Estimates, from a fitted model

# ML-estimated electron effective mass m_e* [m₀]; ML-estimated melting point [K]
Cd1.45In0.7Ga0.4Sn0.45O4 0.207 1700
Sb2Hg (I4122, no. 98) 0.116 570
KSc5S8 (potassium scandium sulfide) 0.85 1800
NCl3 4.04 190
NaN (sodium nitride) 1.19 730
DyHSI2 1.11 860
Ag3Ir2Br9 (silver iridium bromide) 1.06 680
AlSnSb2 (aluminum tin antimonide) 0.165 760
Bi3CCl5Gd2Se3 0.62 910
SCl4 2.65 250
H2BeCl4 0.62 280
Ba1.01AgSb0.25Bi0.75 0.165 1200
Sn0.45Sc0.2In0.9Cd1.45O4 0.225 1700
EuMg3Ge2 0.353 1400
SrAl2S4 0.67 1500
La0.08Ge2Bi1.92Te5 0.161 830
CsTaO3 (cesium tantalum oxide) 1.16 1700
Pb0.48Sn0.52Se (lead tin selenide) 0.078 1200
AgH (silver hydride) 0.496 700
InAs0.26P0.74 0.062 1300
ZnBi2S4 (zinc bismuth sulfide) 0.362 1000
AlGaSb2 0.102 1000
InSb0.97As0.03 0.0146 810
AlSe (aluminum selenide) 0.52 1400
RbSmTe2 0.491 1500